Surrogate-model predictions (not simulated directly)

At the ML-HSE06 level, Al2GaCoO6 (010) in Pc, monoclinic (from the bulk band edges) shows an ionization energy of 8.53 eV. According to ML-HSE06, C16H12N3O4Re (11-1) in P-1, triclinic (from the bulk band edges) has an ionization energy of 6.10 eV.